Machine-learning estimates for possibly hypothetical materials

| Formula | Space group | System | Method | Remark | Result |
|---|---|---|---|---|---|
| monoclinic GeTeS | #14 | Te<sub>Ge</sub> defect | ML-r2SCAN with HSE06 band edges | further charges may be stable | donor level (1+/0) above E<sub>v</sub> 0.6 eV |
| amorphous tantalum aluminum oxide (Al/(Ta+Al) = 0.12) | - | - | ML-r2SCAN+rVV10 | a learned potential made the glass | density 7.1 g/cc |
| tetragonal TiV<sub>9</sub>W<sub>2</sub>Si<sub>4</sub> (203) surface | #115 | - | ML-r2SCAN | - | work function Φ 4.1 eV |
| a-Bi–Ge–Se (61 at.% Bi, 22 at.% Ge and 17 at.% Se) | - | - | ML-r2SCAN with HSE06's shift | a learned potential made the glass; this method failed a lab check | predicted Tauc gap 0.6 eV |
| orthorhombic YAlO | #63 | - | ML-r2SCAN | - | Drude plasma energy ħΩ_p 4.0 eV |
| orthorhombic ZrHf<sub>2</sub> (001) surface | #63 | - | ML-r2SCAN | - | work function Φ 4.3 eV |
| triclinic Cd<sub>3</sub>Zn<sub>4</sub>Al<sub>4</sub>Se<sub>12</sub> | #1 | - | ML-r2SCAN | - | r2SCAN-calculated ε<sub>inf</sub> 6.1 |
| cubic YNi<sub>7</sub>O<sub>12</sub> (110) surface | #204 | - | ML-RPBE | - | CO adsorption energy using the revised PBE functional of Hammer, Hansen and Nørskov -1.0 eV |
| monoclinic Tl<sub>2</sub>Nb<sub>3</sub>Br<sub>9</sub> | #12 | - | ML-HSE06 | - | optical permittivity ε<sub>opt</sub> 5.1 |
| hexagonal RbTh<sub>2</sub>N<sub>3</sub> | #194 | - | ML-r2SCAN | - | bulk modulus 93 GPa |
| Hf4TiPd | P4/mmm | neutral Pd vacancy, Pd-rich | ML-r2SCAN | - | defect formation enthalpy ΔH<sub>f</sub> 2.3 eV |
| trigonal YSc<sub>2</sub>N<sub>3</sub> | #164 | H<sub>i</sub> defect, growth conditions giving the lowest defect formation energy | ML-r2SCAN with HSE06 band edges | further charges may be stable | formation energy with the Fermi level at midgap 0.7 eV |
| tetragonal V<sub>3</sub>Fe<sub>5</sub>Zn<sub>2</sub> | #123 | - | ML-r2SCAN | - | predicted E<sub>gap</sub> 0.0 eV |
| a-AlMgSiO<sub>x</sub> (Al:Mg:Si = 69:22:9) | - | - | ML-r2SCAN | a learned potential made the glass | static k value 8 |
| orthorhombic Ge<sub>3</sub>H<sub>7</sub>NS | #19 | - | ML-r2SCAN+rVV10 | - | hole effective mass m<sub>p</sub>* 2.8 m0 |
| Li3SbS4 | Pmn21 | (100) surface, from the bulk band edges | ML-r2SCAN | - | valence band maximum below the vacuum level 6.3 eV |
| orthorhombic ordered Si<sub>0.5</sub>Ge<sub>0.5</sub>S<sub>2</sub> | #72 | - | ML-r2SCAN+D4 | - | predicted E<sub>gap</sub> 2.3 eV |
| amorphous SiO<sub>2</sub>/HfO<sub>2</sub> gate stack with 75% Ti–25% Pb oxide dipole layer | - | - | ML-r2SCAN | a learned potential made the glass; this method failed a lab check; the HfO2 is largely crystalline | threshold-voltage change (ΔV<sub>TH</sub>) -0.30 V |
| tetragonal BaGe<sub>2</sub>Pb<sub>2</sub> | #139 | - | ML-PBEsol with spin–orbit coupling | - | resistivity ρ at 300 K 47 μΩ·cm |
| orthorhombic Rb<sub>2</sub>MnS<sub>2</sub> | #72 | - | ML-r2SCAN+D4 | - | elastic shear modulus 10 GPa |
| monoclinic BiUSe<sub>4</sub> | #12 | - | ML-r2SCAN | without LO-TO splitting | highest Γ-point phonon frequency 211 cm⁻¹ |
| monoclinic Re<sub>5</sub>Ga (11-2) surface | #12 | - | ML-r2SCAN | - | work function Φ 5.0 eV |
| ZnO(10−10) with a NiAl(110) overlayer | - | - | ML-r2SCAN+rVV10 with HSE06 band edges | - | φ<sub>Bn</sub> -0.1 eV |
| cubic In<sub>3</sub>FeO<sub>6</sub> | #206 | - | ML-HSE06 with spin-orbit coupling where it matters | - | m<sub>e</sub>* 0.3 m0 |